# A fitted model's guesses for real and hypothetical materials (not calculations)

Within ML-r²SCAN+rVV10, an isolated Sr solute atom in orthorhombic phosphorus (No. 64) is found to have an enthalpy of solution from the pure element of -0.47 eV. Within ML-r2SCAN meta-GGA, an isolated Ga solute atom in fcc platinum is found to have an enthalpy of solution from the pure element of -1.84 eV. Within ML-r²SCAN+rVV10, an isolated Ga solute atom in rhombohedral barium (No. 166) is found to have an enthalpy of solution from the pure element of -0.18 eV. Within ML-r2SCAN meta-GGA, an isolated Si solute atom in fcc palladium is found to have an enthalpy of solution from the pure element of -1.83 eV. An isolated Al solute atom in fcc rhodium metal was studied in ML-r2SCAN meta-GGA, where its enthalpy of solution from the pure element equals -2.01 eV. Within ML-r²SCAN+rVV10, an isolated Zr solute atom in rhombohedral germanium (No. 166) is found to have an enthalpy of solution from the pure element of 0.65 eV. Within ML-r2SCAN meta-GGA, an isolated Ga solute atom in hexagonal chromium (No. 194) is found to have an enthalpy of solution from the pure element of -0.34 eV. Within ML-r2SCAN meta-GGA, an isolated Ga solute atom in cubic manganese (No. 213) is found to have an enthalpy of solution from the pure element of -0.62 eV.